Approximate values from a learned model for known or invented materials (not first-principles results):

ML-r²SCAN+rVV10 run on Ge4Sb6IrRh4Au in C2 finished: estimated band gap = 0.00 eV
ML-r²SCAN+rVV10 run on Ca3PAs in P42/mnm, (101) surface finished: E_surf = 0.78 J/m2
ML-DFT-HSE06 run on Na4NdLuTe2O11 in P-1 (remark: without LO-TO splitting) finished: highest-frequency Γ mode without LO–TO splitting = 777 cm⁻¹
ML-DFT-r2SCAN run on AlMnIO6 in P42nm finished: enthalpy of formation = -1.61 eV per atom
ML-r²SCAN+rVV10 run on KPo2O2 in I4/mmm, (001) surface finished: work function Φ = 3.16 eV
ML-DFT-r2SCAN run on ThHf2Fe9 in R-3 finished: intrinsic resistivity at 300 K = 42.2 micro-ohm cm
ML-DFT-r2SCAN run on amorphous B62Si33C5 at 2.234 g/cm³ (remark: a learned potential made the glass) finished: dielectric constant κ (static) = 19.2
ML-r²SCAN+rVV10 run on Al0.71Hf0.18Ta0.11O1.7 glass (remark: a learned potential made the glass) finished: formation energy per atom = -3.30 eV per atom
ML-DFT-HSE06 run on V2CoIrGe2 in Pm, (11-1) surface, from the bulk band edges finished: E_vac − E_VBM = 4.98 eV
ML-DFT-r2SCAN run on CaNiGe in P4/mmm finished: estimated band gap = 0.00 eV
an ML model of a learned potential run on Si0.72Sr0.24La0.04O1.74 glass finished: ρ = 3.00 g/cm³
ML-DFT-HSE06 run on SrMgZn4O6 in C2/c finished: estimated band gap = 3.28 eV
ML-r²SCAN+U run on Cr3Sn3Mo4O21 in P63/mcm (remark: without LO-TO splitting) finished: highest-frequency Γ mode without LO–TO splitting = 929 cm⁻¹
ML-r²SCAN with HSE06's shift run on amorphous Mg60Si18Ba13Hf9 oxynitride with 36% N (remark: a learned potential made the glass; this method failed a lab check) finished: estimated Tauc band gap = 3.67 eV
ML-DFT-r2SCAN run on Sn4Bi3TePt18Rh2 in R-3 finished: enthalpy of formation = -0.26 eV per atom
ML-r²SCAN+rVV10 with HSE06 band edges run on 3C-Ag (111) on monoclinic Cu2SiS3 (010) (remark: this method failed a lab check) finished: n-SBH = 1.53 eV
ML-r²SCAN+rVV10 run on C18H10Cl2F2O in P-1 finished: enthalpy of formation = -0.15 eV per atom
ML-DFT-r2SCAN run on GePt3Sb4 in P-3m1, (10-13) slab finished: work function Φ = 4.65 eV
ML-r²SCAN+rVV10 run on Ge0.08As0.14Se0.78 glass (remark: a learned potential made the glass) finished: ρ = 4.26 g/cm³
ML-r²SCAN+rVV10 with HSE06 band edges run on tetragonal niobium arsenide (001) on cubic cadmium fluoride (111) (remark: this method failed a lab check) finished: n-SBH = 0.22 eV
an ML model of a dielectric-dependent hybrid + spin-orbit coupling run on β-Al0.25In0.25Ga1.5O3/β-(AlxGa1−x)2O3 (x = 0.25) heterojunction, pseudomorphic on β-AlGaO3(−201) (remark: this method failed a lab check) finished: CBM of the second layer relative to the first layer = 0.31 eV
ML-r²SCAN+rVV10 run on silicon calcium barium oxynitride glass (Ca/(Si+Ca+Ba) = 0.23, Ba/(Si+Ca+Ba) = 0.04, N/(N+O) = 0.32) (remark: a learned potential made the glass) finished: formation energy per atom = -2.45 eV per atom
ML-BEEF-vdW, on RPBE's structures run on Ru4AlP3 in Pmmm, (100) slab finished: BEEF-vdW sulfur adsorption energy E_ads = -1.17 eV
ML-r²SCAN+U run on Cu2InRhO4 in P-3m1 finished: hole eff. mass = 3.3 m_e